Estimated by a model fitted to DFT

ML-estimated r2SCAN+rVV10 gives a TaN(10-10) (P-6m2)/MgRh2O4(110) junction (remark: this method failed a lab check: work of separation) a work of separation W_sep of 2.28 J/m2.
ML-estimated r2SCAN+rVV10 gives a TaO2(100)/Sr4P2O(101) junction (remark: this method failed a lab check: work of separation) a work of separation W_sep of 0.98 J/m2.
ML-estimated r2SCAN+rVV10 gives a NiSi(001)/SmRh(110) junction a work of separation W_sep of 3.62 J/m2.
ML-estimated r2SCAN+rVV10 predicts that a WSi2(110)/Pd3Sn(100) junction has a work of separation W_sep of 4.06 J/m2.
ML-estimated r2SCAN+rVV10 predicts that a Ni3Ge(111)/Rb2Se(111) junction (remark: this method failed a lab check: work of separation) has a work of separation W_sep of 0.45 J/m2.
ML-estimated r2SCAN+rVV10 predicts that an InSb(110)/RuSi(100) junction has a work of separation W_sep of 1.67 J/m2.
ML-estimated r2SCAN+rVV10 predicts that F-43m CuCl(100) on I-4 Cu2ZnSnS4(100) has a work of separation W_sep of 1.44 J/m2.
ML-estimated r2SCAN+rVV10 predicts that a NbRh3(100)/Ni3P(100) junction has a work of separation W_sep of 4.34 J/m2.
ML-estimated r2SCAN+rVV10 gives Pm-3m PdCu3(100) on Pm-3m SrMg(100) a work of separation W_sep of 2.58 J/m2.
ML-estimated r2SCAN+rVV10 gives a BaPd(010)/MgTe(10-10) junction (remark: this method failed a lab check: work of separation) a work of separation W_sep of 1 J/m2.
ML-estimated r2SCAN+rVV10 predicts that P63/mmc MnAs(10-10) on I41md NbP(103) has a work of separation W_sep of 1.45 J/m2.
ML-estimated r2SCAN+rVV10 predicts that I41md NbP(101) on Pm-3m LuMg(100) has a work of separation W_sep of 3.69 J/m2.